Properties predicted by machine learning for possibly hypothetical materials.

In0.4375Ga0.5625P/In0.9375Al0.0625P on InP(110); ML-HSE06+SOC (remark: this method failed a lab check); conduction-band offset (second layer minus the first layer): 0.08 eV
CuMnZr4 [I422, #97], (332) surface plane; ML-DFT (LDA); specific surface energy: 2.03 J/m^2
InLiGeTe4 [I-4, #82], vacancy on the Te sublattice; ML-hybrid DFT (HSE06) (remark: further charges may be stable); trap level E_t − E_v (0/−): 1.22 eV
SnGa12ThGeP [C2/m, #12]; ML-DFT (r2SCAN); intraband plasma frequency: 4.68 eV
cadmium sulfide (CdS) [P6_3mc, #186], migration of the Cd interstitial, ion charge: 2, path: the easiest; ML-r²SCAN+rVV10 on a learned potential's paths; migration barrier: 0.47 eV
CuRhCoTa [Pmmm, #47]; ML-DFT (r2SCAN); E_f: -0.24 eV atom⁻¹
ScTaPd2Ge2 [I-42d], (110) surface; ML-DFT (r2SCAN); specific surface energy: 1.89 J/m^2
palladium diselenide (PdSe2) [P2_1/c, #14], Se self-interstitial, optimal growth conditions for forming the defect; ML-r²SCAN+rVV10 with HSE06 band edges (remark: further charges may be stable); midgap formation energy: 1.60 eV